Predictions of a model fitted to DFT for known or invented materials (not simulated directly)

According to ML-r2SCAN, orthorhombic Ba2Se2Y2Cu6O13 (No. 42) has a hole DOS mass mdh of 5 m0. According to ML-r2SCAN, tetragonal K2Pa2Pt2Pb4S13 (No. 142) has a hole DOS mass mdh of 3.5 m0. At the ML-r2SCAN level, triclinic TiP3N6 (No. 1) shows a hole DOS mass mdh of 7 m0. At the ML-r2SCAN level, Ca2O2(O2) (Immm) shows a hole DOS mass mdh of 3.1 m0. According to ML-r2SCAN, rhombohedral K2Gd2Zn2SeO9 (No. 160) has a hole DOS mass mdh of 5 m0. According to ML-r2SCAN+U, Mg4NiW3S9O3 (P-1) has a hole DOS mass mdh of 3.1 m0. According to ML-r2SCAN+U+rVV10, tetragonal Fr3CsV6F16 (No. 121) has a hole DOS mass mdh of 21 m0. According to ML-r2SCAN, monoclinic Ba2Tl2CuMgH14 (No. 15) has a hole DOS mass mdh of 2.5 m0. According to ML-r2SCAN+rVV10, orthorhombic LiPrSnS4 (No. 74) has a hole DOS mass mdh of 2.7 m0. At the ML-r2SCAN+rVV10 level, MgBeTe2Se (R3m) shows a hole DOS mass mdh of 1.6 m0. At the ML-r2SCAN+rVV10 level, orthorhombic Hg2PBr (No. 51) shows a hole DOS mass mdh of 1.3 m0. At the ML-r2SCAN+rVV10 level, monoclinic CrGeI4 (No. 10) shows a hole DOS mass mdh of 2.1 m0. At the ML-r2SCAN+rVV10 level, orthorhombic Cs2BaLi4Mg4Sb6 (No. 33) shows a hole DOS mass mdh of 1.2 m0. At the ML-r2SCAN+rVV10 level, triclinic C6H10Ca4I4N8S2 (No. 2) shows a hole DOS mass mdh of 6 m0. At the ML-r2SCAN+rVV10 level, monoclinic Sr2SI2 (No. 5) shows a hole DOS mass mdh of 3.3 m0. At the ML-r2SCAN+rVV10 level, monoclinic HoSb3Te6 (No. 11) shows a hole DOS mass mdh of 0.9 m0. At the ML-r2SCAN+rVV10 level, orthorhombic YInSnTe3 (No. 62) shows a hole DOS mass mdh of 0.6 m0. According to ML-r2SCAN, tetragonal BaNd2CdO5 (No. 127) has a hole DOS mass mdh of 2.7 m0. At the ML-r2SCAN level, monoclinic Pb5Bi17O23(PO4)5 (No. 8) shows a hole DOS mass mdh of 6 m0. At the ML-r2SCAN level, tetragonal Fr2HgF4 (No. 139) shows a hole DOS mass mdh of 3.7 m0. At the ML-r2SCAN level, cubic MgCaInSbO6 (No. 216) shows a hole DOS mass mdh of 8 m0. According to ML-r2SCAN, hexagonal Ra5Ta2O9Cl2 (No. 194) has a hole DOS mass mdh of 3.9 m0. At the ML-r2SCAN level, tetragonal Ba2SeF2 (No. 139) shows a hole DOS mass mdh of 5 m0. At the ML-r2SCAN+U+rVV10 level, rhombohedral ordered W0.5Mo0.5O3 (No. 160) shows a hole DOS mass mdh of 6 m0. According to ML-r2SCAN+rVV10, monoclinic ordered Sr0.125Ca0.875LaAgS3 (No. 15) has a hole DOS mass mdh of 1.8 m0. At the ML-r2SCAN level, Ca4RuO6 (R-3c) shows a hole DOS mass mdh of 3.8 m0. According to ML-r2SCAN, stannite Cu2FeSnTe4 has a hole DOS mass mdh of 1.4 m0. At the ML-r2SCAN+rVV10 level, B2 rubidium fluoride shows a hole DOS mass mdh of 11 m0. According to ML-r2SCAN+rVV10, monoclinic Ca2ZnPAs (No. 11) has a hole DOS mass mdh of 0.5 m0. According to ML-r2SCAN+rVV10, O18H10TaF4 (P-1) has a hole DOS mass mdh of 11 m0. At the ML-r2SCAN+rVV10 level, K2Hg7Ge3S14 (P-1) shows a hole DOS mass mdh of 2.6 m0. According to ML-r2SCAN+U, monoclinic nickel metavanadate (No. 12) has a hole DOS mass mdh of 5 m0.